Learned estimates of DFT results for real and hypothetical materials

Calculations on CuFeInO4 (space group No. 10) with ML-r2SCAN+U+rVV10 yield an estimated band gap of 1.45 eV. With ML-r2SCAN, quasi-harmonic to first order, we obtain for MgAu2HfO4 (space group No. 13) a r²SCAN orientation-averaged coefficient of linear thermal expansion at room temperature of 5.7 ppm/°C. With ML-r2SCAN+U, we obtain for MnO(SO4) (space group No. 62) a conduction-band effective mass of 1.21 m_0. Calculations on amorphous Sr57Ga37Ta6 oxynitride with 30% N with ML-r2SCAN meta-GGA (remark: a learned potential made the glass) yield an estimated bandgap energy with band tails included of 2.34 eV. Calculations on Zr2SeS (space group No. 86) with ML-HSE06 hybrid DFT yield an estimated band gap of 0.00 eV. With ML-HSE06 + SOC, we obtain for AlAs0.75P0.25/In0.4375Al0.5625As on Ge(110) (remark: this method failed a lab check) a VBO (AlAs0.75P0.25 relative to In0.4375Al0.5625As) of -0.54 eV. With ML-r2SCAN+U, we obtain for a neutral oxygen monovacancy (VO) in BiTiTaO6 (space group No. 33) (O-rich) a ΔEf of 4.74 eV. Calculations on C2H10Sb2N2O4 (space group No. 15) with ML-r2SCAN+rVV10 (remark: without LO-TO splitting) yield a highest Γ-point phonon frequency of 3555 cm⁻¹.